Surrogate-model predictions.

When In0.3125Ga0.6875As0.75Sb0.25/In0.625Al0.25Ga0.125As0.6875Sb0.3125 on InAs(001) is calculated with ML-HSE06 with spin–orbit coupling (remark: this method failed a lab check), the valence band step from In₀.₆₂₅Al₀.₂₅Ga₀.₁₂₅As₀.₆₈₇₅Sb₀.₃₁₂₅ to In₀.₃₁₂₅Ga₀.₆₈₇₅As₀.₇₅Sb₀.₂₅ is 0.20 eV.